- triclinic Ba3BiF8Te (space group #2): ML-r²SCAN ΔEf -3.36 eV/atom
- tetragonal AuY3Zn12 (space group #123): ML-r²SCAN ΔEf -0.29 eV/atom
- orthorhombic PPd2 (space group #64): ML-B3LYP ΔEf -0.49 eV/atom
- rhombohedral Cr7F48MgMo7Ti (space group #148): ML-HSE ΔEf -2.94 eV/atom
- CaPtGa2 (space group Cmcm): ML-r²SCAN ΔEf -0.84 eV/atom
- monoclinic SeTa2Zr (space group #11): ML-r2SCAN+rVV10 ΔEf -0.57 eV/atom
- tetragonal O6Sn2Zr (space group #136): ML-r²SCAN ΔEf -2.45 eV/atom
- tetragonal As2GaLiZn (space group #115): ML-r²SCAN ΔEf -0.51 eV/atom